Surrogate-model predictions

Q: What does ML-estimated r2SCAN+rVV10 give for FeAl₃Si₂(001) (Pbcn) on a CrO₂(110) (P4₂/mnm) substrate?
A: The W_sep is 3.46 J/m^2.